Approximate values: calculated results with some random noise added.

For a system consisting of N_O-Si_Hf in baddeleyite-type HfO2 (remark: N_O–Si_Hf(+5) can rearrange into a lower defect; the host may rearrange around N_O(+6); N_O(+6) may not be converged), the approximate HSE binding energy (> 0 is attractive) for Fermi level at the host's own trapped hole's level is 0.95 eV.
The table lists the approximate HSE binding energy (> 0 is attractive) for (Sc_Hf-Ti_Hf)^+ formed from Sc_Hf^0 + Ti_Hf^+ for Sc_Hf-Ti_Hf in HfZrO4 (No. 7, modeled as an ordered alloy) (remark: the host may rearrange around Sc_Hf–Ti_Hf(+1)) as 0.09 eV.
Modelling V_N-V_Si in sinoite (Si2N2O) (remark: v_N–v_Si(-1) can rearrange into a lower defect; v_N–v_Si can rearrange into a lower defect; v_N can rearrange into a lower defect; the host may rearrange around v_Si(-2); v_Si can rearrange into a lower defect) with approximate r²SCAN, one finds that the binding energy (> 0 is attractive) for (V_N-V_Si)^- formed from V_N^+ + V_Si^2- is about 4.76 eV.
Using approximate PBE0, we find that the binding energy (> 0 is attractive) for (Zr_Si-V_Si)^4- formed from Zr_Si^0 + V_Si^4- for Zr_Si-V_Si in alpha-quartz SiO2 (No. 154) (remark: Zr_Si–v_Si(-4) can rearrange into a lower defect; Zr_Si–v_Si(-4) has rearranged away from the named sites; Zr_Si–v_Si(-4) may not be converged; Zr_Si–v_Si can rearrange into a lower defect; v_Si(-4) may not be converged) is 1.79 eV.
The predicted binding energy (> 0 is attractive) for (Ta_Hf-Zr_Hf)^3- formed from Ta_Hf^3- + Zr_Hf^0 for Ta on Hf's site next to Zr on Hf's site in HfO2 (Pca21) (remark: some electrons of Ta_Hf(-3) may be the host's own), using approximate HSE, is about 0.1 eV.
Next is Si_Zn-V_O in ZnO, where approximate r²SCAN puts the binding energy (> 0 is attractive) for (Si_Zn-V_O)^2+ formed from Si_Zn^2+ + V_O^0 at about -0.8 eV.
System: P_Si-O_i in 4H-SiC; functional: approximate HSE; binding energy (> 0 is attractive) for (P_Si-O_i)^+ formed from P_Si^+ + O_i^0: about 0.1 eV.
Result for F_O-Si_Zr in monoclinic ZrO2 (remark: some electrons of Si_Zr(-2) may be the host's own), approximate PBE0 level, binding energy (> 0 is attractive) for (F_O-Si_Zr)^- formed from F_O^+ + Si_Zr^2-: 0.16 eV.
Estimated binding energy (> 0 is attractive) for (C_O-Ti_Al)^2- formed from C_O^2- + Ti_Al^0 for C_O-Ti_Al in sapphire (Al2O3) (approximate HSE): 0.99 eV.
The short answer is that the approximate r²SCAN binding energy (> 0 is attractive) for (B_Ga-V_Ga)^3- formed from B_Ga^0 + V_Ga^3- for B on Ga's site next to a vacancy of Ga in zinc-blende GaAs (F-43m) (remark: B_Ga–v_Ga can rearrange into a lower defect; v_Ga can rearrange into a lower defect) is about -0.23 eV.
Turning to V_Ga-V_P in GaP (remark: v_Ga can rearrange into a lower defect; v_P can rearrange into a lower defect), the approximate HSE binding energy (> 0 is attractive) for (V_Ga-V_P)^2+ formed from V_Ga^0 + V_P^2+ amounts to 2.65 eV.
Note that the approximate r²SCAN binding energy (> 0 is attractive) for (Re_W-V_W)^0 formed from Re_W^+ + V_W^- for Re_W-V_W in 2H-WS2 (No. 194) (remark: the donor level of Re_W is probably too deep) is about 0.8 eV.
We report the approximate HSE binding energy (> 0 is attractive) for EF at the CBM for Al_Hf-Zr_Hf in baddeleyite-type HfO2 as 0.4 eV.
The entry for Cl on O's site next to Si on Zr's site in monoclinic ZrO2 (P21/c) (remark: some electrons of Si_Zr(-2) may be the host's own) records the approximate HSE binding energy (> 0 is attractive) for EF at the CBM as 0.82 eV.
For F on O's site next to Nb on Zr's site in monoclinic ZrO2 (P21/c), we find the approximate HSE binding energy (> 0 is attractive) for (F_O-Nb_Zr)^+ formed from F_O^+ + Nb_Zr^0 to be about 0.1 eV.
With the approximate HSE functional, the binding energy (> 0 is attractive) for EF at midgap for F on O's site next to a vacancy of O in α-Al2O3 (R-3c) works out to about 0.03 eV.
For reference, the approximate HSE binding energy (> 0 is attractive) for (Na_Zn-Si_Zn)^+ formed from Na_Zn^- + Si_Zn^2+ for Na_Zn-Si_Zn in ZnO (remark: a level of Na_Zn may be missing) is about 1.32 eV.
Turning to interstitial F next to interstitial H in wurtzite GaN (P63mc) (remark: F_i–H_i can rearrange into a lower defect; F_i can rearrange into a lower defect), the approximate HSE binding energy (> 0 is attractive) for EF at the CBM amounts to 0.61 eV.
